Estimates from a network trained on simulations for materials that may not exist (not simulated directly).

CaZr<sub>x</sub>Ge<sub>1−x</sub>O<sub>3</sub> (x = 0.5)–SrTi<sub>x</sub>Ge<sub>1−x</sub>O<sub>3</sub> (x = 0.75) heterointerface on a (001) Ba<sub>0.5</sub>Pb<sub>0.5</sub>TiO<sub>3</sub> substrate / an ML model of a dielectric-dependent hybrid+SOC (remark: this method failed a lab check) / valence band offset of the first layer with respect to the second layer: -0.69 eV
MgHgZn<sub>2</sub>S<sub>4</sub> (I-42m, no. 121), aluminum-for-zinc substitution / ML-r2SCAN+rVV10 with HSE06 band edges (remark: further charges may be stable) / (+/0) CTL above the VBM: 2.64 eV